# Predictions of a model fitted to DFT for materials that may not exist (not first-principles results)

We ran ML-r2SCAN on AlTiGe in P4/nmm (remark: probably metallic, and in good metals electrons carry most of the heat) and found that its theoretical minimum κL is 1.18 W/m·K.
When Te10RhAuSe4 in P3m1 is calculated with ML-r2SCAN+rVV10, the ε″ (interband, 0.5 eV) is 38.3.
When Mg3RuRh2Ge3 (magnesium ruthenium rhodium germanide) in P-62m, no. 189 is calculated with ML-r2SCAN, the lowest principal unscreened plasma frequency is 3.06 eV.
When C2Cr2GeTi in P63/mmc, no. 194 is calculated with ML-r2SCAN, the unsigned degree of spin polarisation at EF is 0.3 %.